Estimated by a model fitted to DFT

- monoclinic HfO2, substitutional Se on the O site paired with Ca on the Hf sublattice at nearest-neighbour distance: ML-estimated HSE06 (remark: shallow levels aren't counted) location of ε(0/-2) above the valence band edge 2.5 eV
- monoclinic Ga2O3, 1NN complex of B occupying one Ga site with In substituting for Ga: estimated HSE06 complex binding energy for total charge +1 0.16 eV
- α-Al2O3 (R-3c), 1NN complex of the Cr interstitial with the Mg_Al substitutional defect: ML-predicted HSE06 neutral binding energy 5.35 eV
- cubic diamond (C), Au_C-V_C complex: surrogate HSE06 binding energy (attraction positive) for Au_C(0) + v_C(0) → Au_C–v_C(0) 7.98 eV
- HfZrO4 (Pc), vacant O site adjacent to the Sb_Zr substitutional defect, an ordered alloy: surrogate HSE06 binding energy when E_F lies at the host's own trapped hole's level 0.09 eV
- α-quartz SiO2 (P3221), Li_Si-Na_i pair: estimated HSE06 binding energy (positive if they attract) (between neutral defects) 7.51 eV
- zinc-blende GaAs, single Cl atom replacing As as a nearest neighbour of the F_As substitutional defect: ML-HSE06 Fermi-level-dependent binding energy at the conduction band's bottom 1.21 eV
- CaF2 (Fm-3m), diffusing Si interstitials in charge state +4, fluorite-type: estimated r2SCAN migration barrier 2.81 eV